| Formula | Symmetry | Functional | ρ·λ [×10⁻¹⁶ Ω m²] |
|---|---|---|---|
| Al7Hf2 | Pbam | ML-r2SCAN | 18.4 |
| TaSn8 | I4/mmm | ML-r2SCAN | 13.5 |
| Mn3Al | Pm-3m | ML-r2SCAN | 14.6 |
| BiRh4Sc | F-43m | ML-r2SCAN | 15.9 |